compound & symmetry & case & functional & remark & result \\
\hline
BaPtSn2 & R-3m & - & ML-r²SCAN & - & ħω_p 4.07 eV \\
ordered Ba$_{0.5}$Sr$_{7.5}$CaMg & I4/mmm, tetragonal & (1 1 4)-oriented surface & ML-r²SCAN & - & specific surface energy 0.40 J/m^2 \\
K3Sb & P63/mmc & - & ML-HSE06 & - & electronic dielectric constant 5.78 \\
amorphous Si$_{0.58}$Al$_{0.25}$Ta$_{0.17}$O$_{1.96}$ & - & - & ML-r²SCAN & a learned potential made the glass & energy of formation -2.95 eV per atom \\
amorphous lanthanum phosphorus zirconium aluminum oxynitride (P/(La+P+Zr+Al) = 0.26, Zr/(La+P+Zr+Al) = 0.24, Al/(La+P+Zr+Al) = 0.18, N/(N+O) = 0.09) & - & - & ML-r²SCAN & a learned potential made the glass & static dielectric constant 15.8 \\
cubic CsMgPO$_{4}$·6H$_{2}$O & - & - & ML-r²SCAN & - & estimated electronic band gap 5.43 eV \\
ordered Ga$_{1.5}$Al$_{0.5}$S$_{3}$ & R$\bar{3}$, rhombohedral & V$_{S}$ defect, optimal growth conditions for forming the defect & ML-r²SCAN with HSE06 band edges & further charges may be stable & formation energy (E$_{F}$ = E$_{g}$/2) 0.47 eV \\
Au & Im-3m & dilute Ru solute & ML-r²SCAN & - & ΔH$_{sol}$ (elemental solute reference) 1.41 eV \\
CaAgCl$_{3}$ & R3c, rhombohedral & (11$\bar{2}$0)-oriented surface & ML-r²SCAN+rVV10 & - & ionisation energy 6.72 eV \\
Sr4Pr5Mg44Ag2 & C2/m & - & ML-r²SCAN & - & elastic shear modulus 22.4 GPa \\
Cu2Au6Al & C2/m & - & ML-r²SCAN & - & estimated electronic band gap 0.00 eV \\
ScFe$_{2}$V$_{2}$C & I4/mmm, tetragonal & - & ML-r²SCAN & - & bulk resistivity at room temperature 44.6 μΩ-cm \\